None of the values below was calculated or measured; each is a machine-learned estimate of what the named method would yield. Some random noise has been added.

Method: surrogate DFT-HSE06; property: binding energy for neutral defects (positive if bound); structure: the Cr_In–Sr_In center in CuAu-type In0.5Ga0.5As (an ordered alloy); value: 0.70 eV.
If you need the binding energy (positive if they attract) (between neutral defects) for Co on Ge's site next to interstitial Na in zinc-blende SiGe (F-43m, an ordered alloy), surrogate DFT-HSE06 gives 1.1 eV.
The value we adopt for the surrogate DFT-r2SCAN segregation energy of Se on the Si sublattice placed at the iridium oxide-on-silicon (111) interface (remark: an idealized interface) is -3.11 eV.
For a Re–Ni defect pair (Re_Ge–Ni_Ge) in Ge (germanium), the Eb (positive means attraction) for neutral defects expected from surrogate DFT-HSE06 is 0.7 eV.
The table lists the surrogate DFT-r2SCAN best-site segregation energy (interface minus semiconductor interior) for interstitial S at the rhenium/silicon (001) interface (remark: an idealized interface) as -1.52 eV.
Evaluating the pairing energy (neutral pair from neutral constituents, positive means attraction) for Hf on Zn's site next to Sn on Zn's site in zinc-blende ZnS (F-43m) with surrogate DFT-HSE06 gives 1.13 eV.
Checked the surrogate r²SCAN+rVV10 work of separation (relaxed, with the impurity staying on whichever surface gives the lower energy) for scandium (0001)/TaN-terminated ε-TaN-type tantalum nitride (0001) with an amount of B equivalent to 1.14 ML between film and substrate (remark: this method has passed no lab check, and failed one on pairs that react) and got 3.6 J m-2.
This section concerns the titanium aluminide (101)/tetragonal zirconia-type hafnium oxide (001) stack with 1/4 ML of H between the layers (remark: this method failed a lab check: a work of adhesion's change between two substrates), whose relaxed work of separation in surrogate r²SCAN+rVV10 is 1.67 J m-2.
The short answer is that the surrogate r²SCAN+rVV10 separation energy per unit area (after relaxation, impurity kept on the side that minimizes the energy) for the gold (111)-on-lithium tantalate (10-10) interface carrying S at a dose of 1.2e15 cm^-2 (remark: this method failed a lab check: a work of adhesion's change between two substrates) is about 0.5 J m-2.
Next is the complex formed by carbon incorporated on the oxygen sublattice and indium incorporated on the zirconium sublattice in zircon (ZrSiO4), where surrogate DFT-HSE06 puts the E_bind for neutral defects (energy released on pairing) at 1.2 eV.
Surrogate DFT-HSE06 interstitial trapping energy for a vacancy decorated with four Zn on adjacent substitutional sites in diamond cubic Si after capturing an extra H atom between lattice sites (remark: all defects neutral): 2.20 eV.
Modelling indium (101) bonded to disilicon dinitride oxide (010) with Ti at an areal density of 10.5 nm^-2 in between (remark: this method failed its lab check) with surrogate r²SCAN+rVV10, one finds that the interfacial work of separation is 2.36 J m-2.
Surrogate DFT-r2SCAN interfacial segregation energy (energy at the preferred interface site, taking the semiconductor interior as zero) for zirconium (hcp) on silicon (111) with an interstitial Ni atom at the interface (remark: an idealized interface): -2.0 eV.
Q: What is the surrogate DFT-HSE06 association energy for neutral defects (> 0 is attractive) for Ru_i–Mg_Zr in ZrSiO4 (I41/amd)? A: 6.6 eV.
